Surrogate-model predictions

ZnTe [F-43m], Br atom at an interstitial site [-1], zinc-blende; ML-predicted r2SCAN; activation energy for migration: 0.94 eV
germanium, substitutional S on the Ge sublattice next to an O atom at an interstitial site; ML-predicted HSE06 (remark: shallow levels aren't counted); +1/0 level, VBM-referenced: 0.3 eV
zinc-blende GaSb, V_Ga-N_i complex; ML-estimated HSE06 (remark: shallow levels aren't counted); transition level above valence band (-1/-2): 0.35 eV
wurtzite BeO [P63mc], Li on Be's site next to interstitial N; surrogate HSE06 (remark: shallow levels aren't counted); ε(0/-1) − E_V: 3.74 eV
GaN [P63mc], I hopping via vacancies, wurtzite, on N's site, paired with a vacancy of N, charge -1; surrogate r2SCAN; energy barrier for diffusion (excluding formation): 4.41 eV
hexagonal La2O3 [P-3m1], S-on-O substitution directly beside the Hf_La substitutional defect; estimated HSE06 (remark: shallow levels aren't counted); charge transition level (+7/+5) below the conduction band minimum: 4.27 eV
wurtzite ZnO, nearest-neighbor pair of Mg in place of one Zn atom and Ga at an O site; ML-estimated HSE06; binding energy (positive if they attract) (Fermi level at mid-gap): -0.05 eV
BAs [F-43m], interstitial antimony diffusion, zinc-blende, charge +1; ML-HSE06; migration barrier: 1.86 eV
rutile SnO2, complex of substitutional Ga on the Sn site and the Mo-on-Sn substitution at nearest-neighbour separation; ML-predicted HSE06; charge-conserving binding energy for Ga_Sn(-1) + Mo_Sn(+1) → Ga_Sn–Mo_Sn(0): 0.59 eV
fluorite CeO2, Li_Ce-C_i pair; ML-HSE06; energy gain upon Li_Ce(-3) + C_i(+2) → Li_Ce–C_i(-1): 2.9 eV
Si [Fd-3m], -1 state of Ba on the Si site paired with a Si vacancy, diamond-cubic; surrogate r2SCAN; migration barrier: 2.54 eV
hafnon, HfSiO4, As on O's site next to C on Si's site; ML-predicted HSE06; defect-pair binding energy for As_O(+1) + C_Si(0) → As_O–C_Si(+1): 2.47 eV
zinc-blende CdTe, H_i defect and F at a site normally held by Te side by side; ML-predicted HSE06; energy gain upon F_Te(+1) + H_i(-1) → F_Te–H_i(0): 1.44 eV
monoclinic HfO2 [P21/c], one K atom in place of a host Hf atom next to the K_i defect; ML-HSE06; binding energy when E_F lies at the host's own trapped hole's level: 0.23 eV
wurtzite AlN, Ni atom at an interstitial site [+1]; estimated r2SCAN; long-range migration barrier: 1.01 eV
YOF [R-3m], Cr migration by the interstitial mechanism, rhombohedral, charge 0; ML-estimated r2SCAN; kinetic barrier to long-range diffusion: 1.61 eV